Estimates from a network trained on simulations for real and hypothetical materials.

At the ML-r2SCAN level, the (0001) surface of Ti19C16As4 in R-3m shows a vacuum work function of 5.6 eV.

At the ML-r2SCAN level, amorphous SiAlLaON (18.9 at.% Si, 18.5 at.% Al, 2.8 at.% La, 40.1 at.% O and 19.7 at.% N) (remark: a learned potential made the glass) shows a per-atom formation energy of -2.4 eV/atom.

At the ML-r2SCAN+rVV10 level, the (210) surface of YEr3Ti6O18 in Pna21 (remark: 4f levels left out) shows a valence band maximum below the vacuum level of 6.8 eV.

At the ML-r2SCAN+rVV10 with HSE06 band edges level, I4/mmm HfH2(101) on I-42d CuGaSe2(103) (remark: this method failed a lab check) shows an electron injection barrier of 0.5 eV.

At the ML-r2SCAN level, MnSi in No. 221 shows an estimated band gap of 0.0 eV.

At the ML-r2SCAN level, Rb2Ni2PdS4 in No. 69 (at 300 K) shows a lattice thermal conductivity without isotope scattering of 2.5 W/(m·K).

At the ML-r2SCAN level, PdTi2Mo in P4/mmm shows an estimated band gap of 0.0 eV.

At the ML-r2SCAN with HSE06 band edges level, a native Ga interstitial (Ga_i) in Na3GaS3 in No. 14 (in the growth that favours it most) (remark: further charges may be stable) shows an E_form (EF at midgap) of 1.8 eV.

At the ML-r2SCAN+rVV10 level, amorphous tantalum titanium niobium oxide (Ta0.55Ti0.34Nb0.11O2.33) (remark: a learned potential made the glass) shows a Young's modulus of 95 GPa.

At the ML-r2SCAN+rVV10 level, Ba2AgSe3 in No. 63 shows a formation energy from the elements of -1.6 eV/atom.

According to ML-r2SCAN, La7YScGe6 in No. 127 has a bulk modulus B of 60 GPa.

According to ML-r2SCAN with HSE06 band edges, Sr at the Ag position (SrAg) in AgCuAl2S4 in No. 121 (remark: further charges may be stable) has an ε(+/0) − Ev of 2.5 eV.

At the ML-r2SCAN level, a film of TiCu on AlGaN2(0001) shows a specific interface energy γi of -0.6 J/m².

According to ML-r2SCAN, the (11-20) face of Fe5Os8Ir27 in No. 187 has a surface energy of 3.0 J/m².

At the ML-r2SCAN level, K2SrSnSe4 in No. 121 shows a r2SCAN-BTE orientationally averaged lattice thermal conductivity at 300 K in the isotopically pure limit of 0.8 W/(m·K).

At the ML-HSE06 with spin-orbit coupling level, AgAl5O8 in No. 216 shows an estimated band gap of 3.7 eV.

At the ML-r2SCAN+rVV10 level, Ca4SnS5 in No. 79 (at 300 K) shows a lattice thermal conductivity without isotope scattering of 4 W/(m·K).

According to ML-r2SCAN+rVV10, amorphous zinc germanium tungsten oxide (Zn0.49Ge0.3W0.21O1.72) (remark: a learned potential made the glass) has an energy of formation ΔEf of -1.8 eV/atom.

At the ML-r2SCAN level, K3LuNb2O8 in P-3m1 shows a valence-band hole effective mass of 4 m_e.

At the ML-r2SCAN level, the interface between Os3Pt and Al2O3 (remark: a learned potential made the glass) shows an unrelaxed work of separation of 1.5 J/m².

At the ML-r2SCAN level, Nb7VB4P2C in P-3m1 shows a shear elastic modulus of 161 GPa.

At the ML-r2SCAN level, the (01-12) face of YLuTlGaB4O12 in No. 148 shows an oxygen adsorption energy calculated with the r²SCAN functional of 3.5 eV.

At the ML-HSE06 on a learned potential's paths level, migration of the Cs interstitial in CsDyCdTe3 in No. 63 (ion charge: 3, path: the easiest) shows a migration barrier Em of 0.4 eV.

According to ML-r2SCAN with HSE06 band edges, the Li interstitial (Li_i) in Sr6TiO8 in No. 225 (in the growth that favours it most) (remark: further charges may be stable) has an E_form (EF at midgap) of -1.2 eV.